ML-r²SCAN gives Ag2Pd(SO4)2 in P-1 a formation energy with spin-orbit coupling of -1.05 eV/atom.
ML-r²SCAN predicts that LaRhZnSi2 in P4/nmm has a formation energy with spin-orbit coupling of -0.81 eV/atom.